Approximate values from a learned model for real and hypothetical materials (not calculations)

Crystal; Symmetry; Method; Result
Hf3Ba6S13; P2, No. 3; ML-r²SCAN+rVV10; distance to the next valence band 0.004 eV
C16Se12F3PO3; P-1, No. 2; ML-r²SCAN+rVV10 shifted to the HSE06 gap; birefringence at 589 nm 0.60
RuNiScGe3; I4/mmm, No. 139; ML-DFT (r2SCAN); interband ε2 (1 eV) 31.6
CoNaKF4; P21/m, No. 11; ML-r²SCAN with spin–orbit coupling; conduction spin splitting 0.0 meV
Zn2CaO3; Immm, No. 71; ML-DFT (r2SCAN); vibrational free energy (50 K) 52.0 meV/atom
Ca3SnO(110)/AlInP2(112) [zincblende (110)] junction; -; ML-r²SCAN+rVV10; shortest distance across 2.69 Å
BaLiCsH4; Cmcm, No. 63; ML-r²SCAN shifted to the HSE06 gap; onset of direct absorption at 10 per μm 4.25 eV
P-4m2 InGaP2(100) [zincblende (110)] on I4/mmm K2MgH4(001); -; ML-r²SCAN+rVV10 with HSE06 band edges; conduction offset (film less substrate) -1.62 eV
Ag8CeO6; R-3; ML-r²SCAN shifted to the HSE06 gap; Abbe number 7.3
Na2ZnO2; P-3m1; ML-r²SCAN with spin–orbit coupling; valence spin splitting 0.00 meV
Sn4In2CuCo; C2/m, No. 12; ML-DFT (r2SCAN); Debye temperature 217 K
Ti2Ni3Mo3RuW6; R-3m; ML-DFT (r2SCAN); absorption of a small sphere in water (400 to 700 nm) 9.3 μm²/μm³
Au(100)/LaOF(100) junction, lattice match 2; -; ML-r²SCAN+rVV10; shortest distance across 2.56 Å
Mg4Ir3Y; Fd-3m, No. 227; ML-DFT (r2SCAN); longitudinal sound speed 4.34 km/s
MgCl2(0001)/BAs(111)B junction; -; ML-r²SCAN+rVV10; interface dipole -0.17 eV
Ho2S3; Ia-3, No. 206; ML-r²SCAN+rVV10; formation energy with spin-orbit coupling -2.45 eV/atom